Estimated by a model fitted to DFT

We ran ML-predicted HSE06 on one I atom in place of a host O atom with the Nb_Hf substitutional defect as its nearest neighbour in monoclinic HfO2 [P21/c] and found that its complex binding energy for total charge +8 is -1.14 eV. We ran ML-HSE06 on the Ti_Al-Li_i pair in wurtzite AlN and found that its complex binding energy, Ti_Al(+1) + Li_i(+1) → Ti_Al–Li_i(+2) is -0.47 eV. We ran ML-predicted HSE06 on the Ga_Si substitutional defect with Mg at a site normally held by C as its nearest neighbour in 4H-SiC [P63mc] (remark: shallow levels aren't counted) and found that its thermodynamic 0/-1 level above the valence band is 1.63 eV. When Cd on the Sn sublattice and a single Sn vacancy on neighbouring sites in litharge-type SnO is calculated with estimated HSE06, the binding energy of the pair in charge state -2 is 0.32 eV. We ran surrogate HSE06 on the nearest-neighbour pair of substitutional Be on the Si site and the O-on-Ge substitution in zinc-blende SiGe [F-43m] (an ordered alloy) and found that its binding energy (positive if they attract) (between neutral defects) is 2.89 eV. When the first-neighbour pair formed by interstitial Mn and substitutional Y on the Ga site in wurtzite GaN is calculated with ML-HSE06 (remark: shallow levels aren't counted), the +3/+2 ionization level above the VBM is 0.62 eV. We ran ML-HSE06 on Ta at a Ce site paired with an O vacancy in ceria (CeO2) [Fm-3m] (remark: shallow levels aren't counted) and found that its transition level below conduction band (+1/0) is 0.28 eV. When a vacancy of B next to interstitial As in zinc-blende BAs is calculated with ML-HSE06, the binding energy (positive if they attract) (v_B(-1) + As_i(-1) → v_B–As_i(-2)) is 2.48 eV. When the S_O-Sc_Ga complex in monoclinic Ga2O3 is calculated with estimated HSE06 (remark: shallow levels aren't counted), the transition level above valence band (+4/+2) is 1.23 eV. When the As-on-O substitution in the first coordination shell of interstitial Cu in anatase (TiO2) is calculated with ML-estimated HSE06 (remark: shallow levels aren't counted), the transition level above valence band (+8/+6) is 1.37 eV. We ran surrogate HSE06 on hafnium at a silicon site paired with selenium substituting for oxygen in α-quartz SiO2 (remark: shallow levels aren't counted) and found that its (+1/0) level measured from the valence band maximum is 2.19 eV. When interstitially diffusing Lu with charge +1 in GaSb [F-43m] (zinc-blende) is calculated with ML-estimated r2SCAN, the energy barrier for diffusion (excluding formation) is 1.45 eV. When the nearest-neighbour configuration of a single Be atom replacing Zr and Li at an interstitial site in HfZrO4 [Pc] (an ordered alloy) is calculated with ML-HSE06, the pair binding energy at total charge -1 is 1.49 eV. We ran ML-estimated r2SCAN on Ga interstitial [+3] in rutile GeO2 and found that its migration barrier is 0.27 eV. When a complex of Be on the Zn site and Si substituting for Zn in zinc-blende ZnS is calculated with ML-estimated HSE06, the equilibrium binding energy at the conduction band's bottom is 0.27 eV. We ran ML-predicted HSE06 on an extra Ni atom between lattice sites and Ag occupying one Si site side by side in silicon (remark: shallow levels aren't counted) and found that its thermodynamic +1/0 level above the valence band is 0.2 eV. We ran ML-predicted HSE06 on arsenic on the oxygen site paired with a missing oxygen atom in InGaZnO4 [P2/m] (an ordered alloy) (remark: shallow levels aren't counted) and found that its thermodynamic charge transition level (+2/+1) from the valence band is 1.4 eV. When Te substituting for As with Cl occupying one As site as its nearest neighbour in cubic GaAs is calculated with ML-HSE06 (remark: shallow levels aren't counted), the transition level above valence band (+3/+1) is 0.62 eV. When a nearest-neighbor pair of substitutional Ta on the Al sublattice and Nb at an Al site in alpha-Al2O3 [R-3c] is calculated with ML-estimated HSE06, the binding energy (positive if they attract) (Nb_Al(-1) + Ta_Al(-1) → Nb_Al–Ta_Al(-2)) is 1.72 eV. When Sb migration by the interstitial mechanism in MoS2 [P63/mmc] (bulk 2H, charge +1) is calculated with ML-r2SCAN, the rate-limiting migration barrier is 0.98 eV. We ran ML-estimated HSE06 on the Ni-on-In substitution and the Mo-on-In substitution on neighbouring sites in bixbyite In2O3 [Ia-3] and found that its energy gain upon Mo_In(+3) + Ni_In(-1) → Mo_In–Ni_In(+2) is 1.27 eV. When the Mg_Si-K_i complex in beta-Si3N4 is calculated with estimated HSE06, the fixed-charge binding energy for Mg_Si(0) + K_i(+1) → Mg_Si–K_i(+1) is 0.84 eV. When substitutional O on the Se site and Na on the W sublattice side by side in 2H-WSe2 is calculated with ML-HSE06, the association energy for Na_W(-1) + O_Se(0) → Na_W–O_Se(-1) is 1.18 eV. When mobile interstitial Cu [-1] in C (diamond-cubic) is calculated with surrogate HSE06, the migration barrier is 0.93 eV.